tetragonal Ba2LaAgClF7 (space group I4/mmm, no. 139)
functional: ML-r2SCANh
clamped-ion dielectric permittivity ε(∞): 2.55